At the ML-r2SCAN+rVV10 level, the Ta-terminated TaN(0001) (tungsten carbide type)–Pd(001) interface (remark: this method failed a lab check) shows an ideal work of separation (W<sub>sep</sub>) of 5.90 J/m2.
According to ML-r2SCAN0, Y<sub>3</sub>ScO<sub>6</sub> [Ia-3] (remark: without LO-TO splitting) has a highest optical phonon frequency at Γ of 624 cm⁻¹.
According to ML-r²SCAN, Ni<sub>2</sub>AlSi<sub>3</sub> [Pn-3m] has a bulk modulus K of 165 GPa.
According to ML-r2SCAN+rVV10, the AcTe<sub>2</sub>Se homobilayer (remark: this method failed a lab check) has an interfacial work of separation of 0.361 J/m2.